Estimated by a model fitted to DFT

{"formula": "tetragonal TiGa₃(112) covered by CsCl-type NdCd(110)", "xc": "ML-predicted r2SCAN+rVV10", "work of separation [J/m²]": 2.25}
{"formula": "monoclinic Ni₃Sn₄(001) covered by cubic LaCd(100)", "xc": "ML-predicted r2SCAN+rVV10", "work of separation [J/m²]": 2.44}
{"formula": "Pm-3m HoMg(100) on P-6m2 TaN(10-11)", "xc": "ML-predicted r2SCAN+rVV10", "work of separation [J/m²]": 3.41}
{"formula": "Sc(0001) in contact with Na₂O(111)", "xc": "ML-predicted r2SCAN+rVV10", "remark": "this method failed a lab check: a work of adhesion's change between two substrates", "work of separation [J/m²]": 0.6}